A fitted model's guesses for real and hypothetical materials (not simulated directly)

## BaLa<sub>2</sub>ZnSe<sub>5</sub> [Pnma]
ML-r²SCAN+rVV10 results
pressure coefficient of the band gap dE_g/dP: -42 meV/GPa

## SnSi2Se6 [C2/c]
ML-DFT (r2SCAN) results
pressure coefficient of the band gap dE_g/dP: 0 meV/GPa

## Sc<sub>16</sub>CrGe<sub>15</sub>O<sub>56</sub> [R-3m]
ML-DFT (r2SCAN) results
pressure coefficient of the band gap dE_g/dP: 4 meV/GPa

## Ca<sub>8</sub>Se<sub>7</sub>O<sub>29</sub> [Ima2]
ML-DFT (r2SCAN) results
pressure coefficient of the band gap dE_g/dP: 25 meV/GPa

## SrAg<sub>2</sub>SnTeS<sub>3</sub> [P1]
ML-r²SCAN+rVV10 results
pressure coefficient of the band gap dE_g/dP: -50 meV/GPa

## FrNa3Li12Ge4O16 [I4/m]
ML-DFT (r2SCAN) results
pressure coefficient of the band gap dE_g/dP: 61 meV/GPa

## Dy<sub>2</sub>Se<sub>2</sub>S [Immm]
ML-r²SCAN+rVV10 results
remark: 4f levels left out
pressure coefficient of the band gap dE_g/dP: -73 meV/GPa

## HgMnO<sub>2</sub> [R-3m]
ML-r²SCAN+U results
pressure coefficient of the band gap dE_g/dP: 1 meV/GPa

## C<sub>11</sub>H<sub>9</sub>ClN<sub>2</sub>O<sub>2</sub> [P-1]
ML-r²SCAN+rVV10 results
pressure coefficient of the band gap dE_g/dP: -91 meV/GPa

## Sr<sub>6</sub>ScGa(LaO<sub>3</sub>)<sub>6</sub> [R-3]
ML-DFT (r2SCAN) results
pressure coefficient of the band gap dE_g/dP: 13 meV/GPa

## Nd<sub>2</sub>CdO<sub>4</sub> [C2/m]
ML-DFT (r2SCAN) results
remark: 4f levels left out
pressure coefficient of the band gap dE_g/dP: 20 meV/GPa

## KTeOF<sub>5</sub> [P4/nmm]
ML-DFT (r2SCAN) results
pressure coefficient of the band gap dE_g/dP: -1 meV/GPa

## K<sub>2</sub>TeI<sub>6</sub> [I4<sub>1</sub>/amd]
ML-r²SCAN+rVV10 results
pressure coefficient of the band gap dE_g/dP: -119 meV/GPa

## Sr<sub>2</sub>Sn<sub>3</sub>O<sub>8</sub> [C2/m]
ML-DFT (r2SCAN) results
pressure coefficient of the band gap dE_g/dP: 46 meV/GPa

## GdZnSbO [P4/nmm]
ML-DFT (r2SCAN) results
pressure coefficient of the band gap dE_g/dP: 10 meV/GPa

## Bi<sub>2</sub>Se<sub>2</sub>S [Cmcm]
ML-DFT (r2SCAN) results
pressure coefficient of the band gap dE_g/dP: -64 meV/GPa

## LaTlAsPS7 [C2]
ML-r²SCAN+rVV10 results
pressure coefficient of the band gap dE_g/dP: -103 meV/GPa

## Na2Ta4O11 [R-3c]
ML-DFT (r2SCAN) results
pressure coefficient of the band gap dE_g/dP: 18 meV/GPa

## Zn<sub>2</sub>GeS<sub>4</sub> [Pmn2<sub>1</sub>]
ML-r²SCAN+rVV10 results
pressure coefficient of the band gap dE_g/dP: 50 meV/GPa

## Cs<sub>2</sub>NaLaBr<sub>6</sub> [Fm-3m]
ML-r²SCAN+rVV10 results
pressure coefficient of the band gap dE_g/dP: 45 meV/GPa

## NaVTeO6 [P-31c]
ML-DFT (r2SCAN) results
pressure coefficient of the band gap dE_g/dP: -1 meV/GPa

## ZrBaTe<sub>6</sub> [C2/m]
ML-r²SCAN+rVV10 results
pressure coefficient of the band gap dE_g/dP: -111 meV/GPa

## As<sub>2</sub>S<sub>3</sub> [Amm2]
ML-r²SCAN+rVV10 results
pressure coefficient of the band gap dE_g/dP: -149 meV/GPa